the hafnium tungsten nitride Hf3WN4 (Pm-3m, cubic) was studied in ML-r²SCAN, where its bulk modulus equals 306 GPa. Sc7Sr8InO16(O2)8 (Cm, monoclinic) was studied in ML-r²SCAN, where its bulk modulus equals 116 GPa. intermetallic La3Os9Al2 (Immm, orthorhombic) was studied in ML-r²SCAN+rVV10, where its bulk modulus equals 192 GPa. intermetallic Ca2Rh2Zn3Cr (Cm, monoclinic) was studied in ML-r²SCAN, where its bulk modulus equals 65 GPa. the calcium indium gallium silicide Ca2InGa3Si4 (P2/m, monoclinic) was studied in ML-r²SCAN, where its bulk modulus equals 64 GPa. Within ML-r²SCAN, the nickel silver antimonide NiAgSb2 (R-3c, rhombohedral) is found to have a bulk modulus of 91 GPa. Within ML-r²SCAN, intermetallic Gd2PuCo3 (P6_3/mmc, hexagonal) is found to have a bulk modulus of 73 GPa. Within ML-r²SCAN, intermetallic NiMg4Be5 (R3m, rhombohedral) is found to have a bulk modulus of 74 GPa. Within ML-r²SCAN, the barium lanthanum oxide BaLa2O4 (Pnma, orthorhombic) is found to have a bulk modulus of 91 GPa. Within ML-r²SCAN, CsK3Sn2Cl8 (P-1) is found to have a bulk modulus of 11.7 GPa. Within ML-r²SCAN, the scandium niobium aluminum antimonide Sc3Nb21Al16Sb8 (P-62c, hexagonal) is found to have a bulk modulus of 135 GPa. Within ML-r²SCAN, intermetallic Y5Mg8Pt5 (Pmma, orthorhombic) is found to have a bulk modulus of 72 GPa. Within ML-r²SCAN, intermetallic IrPtGa (Pnma, orthorhombic) is found to have a bulk modulus of 242 GPa. Within ML-r²SCAN, Cs2Li6MoS3O16 (Imma) is found to have a bulk modulus of 36.7 GPa. the yttrium magnesium aluminum sulfide YMgAlS4 (Imma, orthorhombic) was studied in ML-r²SCAN, where its bulk modulus equals 77 GPa. Within ML-r²SCAN, the lead scandium tantalum oxide Pb4ScTa3O13 (R3m, rhombohedral) is found to have a bulk modulus of 139 GPa. Within ML-r²SCAN, La3Hf3Zn4Pd8Au4 (P2_1/m, monoclinic) is found to have a bulk modulus of 117 GPa. KMg3(CO3)4 (R32, rhombohedral) was studied in ML-r²SCAN, where its bulk modulus equals 91 GPa. intermetallic Ca5Sn2Bi (I4/mcm, tetragonal) was studied in ML-r²SCAN, where its bulk modulus equals 35.9 GPa. Si4B9Sb3Ru8 (C2/m) was studied in ML-r²SCAN, where its bulk modulus equals 166 GPa. the hafnium rhodium silicide Hf2RhSi3 (P6_3/mmc, hexagonal) was studied in ML-r²SCAN, where its bulk modulus equals 175 GPa. Within ML-r²SCAN, TiGaFeTeC2 (I-4, tetragonal) is found to have a bulk modulus of 82 GPa. Within ML-r²SCAN+U, ZnMnSiO4 (R-3, rhombohedral) is found to have a bulk modulus of 119 GPa. Within ML-r²SCAN+rVV10, the cesium zinc tin phosphide Cs2Zn3SnP4 (Ibam, orthorhombic) is found to have a bulk modulus of 37.3 GPa.